{"formula": "K0.5Na0.5TaO3/BiLuO3 on LaInO3(001)", "xc": "an ML model of a dielectric-dependent hybrid + spin-orbit coupling", "remark": "this method failed a lab check", "CBM of BiLuO3 relative to K0.5Na0.5TaO3 [eV]": 0.82}